Estimates for ideal, clean interfaces

R-3m Sb(0001) on Immm Rb2PtS2(001)
functional: estimated r2SCAN+rVV10
remark: this method failed a lab check: work of separation
work of separation: 0.31 J/m²

Fm-3m Na2Te (111)/I-42m Cu2CdSiTe4 (001) interface
functional: estimated r2SCAN+rVV10
work of separation: 0.39 J/m²

Pm-3m NbRh3 (111)/P6/mmm SrAg5 (0001) interface
functional: estimated r2SCAN+rVV10
work of separation: 3.05 J/m²

C2/m Ga4GeO8 (001)/Fdd2 PdF4 (110) interface
functional: estimated r2SCAN+rVV10
work of separation: 0.93 J/m²

C2/m TaSb2(10-1) on I4/mmm TiAl3(101)
functional: estimated r2SCAN+rVV10
work of separation: 2.29 J/m²

P4/mmm CoPt(001) on F-43m InP(100)
functional: estimated r2SCAN+rVV10
remark: this method failed a lab check: work of separation
work of separation: 3.39 J/m²

I4/mmm HfH2 (101)/I-42d CuInTe2 (110) interface
functional: estimated r2SCAN+rVV10
remark: this method failed a lab check: work of separation
work of separation: 1.19 J/m²

P6/mmm YB2 (11-20)/I4/mcm Pt3Ge (112) interface
functional: estimated r2SCAN+rVV10
work of separation: 4.59 J/m²

Fm-3m LiF(100) on P-4m2 InGaAs2(001) [zincblende (100)]
functional: estimated r2SCAN+rVV10
work of separation: 0.34 J/m²

Fm-3m Cu(111) on Pm-3m LaZn(100)
functional: estimated r2SCAN+rVV10
work of separation: 2.72 J/m²

P4/nmm InBi (001)/P6/mmm LaZn5 (11-21) interface
functional: estimated r2SCAN+rVV10
work of separation: 1.23 J/m²

P42/mnm V8N (100)/P-6m2 MoP (10-11) interface
functional: estimated r2SCAN+rVV10
work of separation: 5.04 J/m²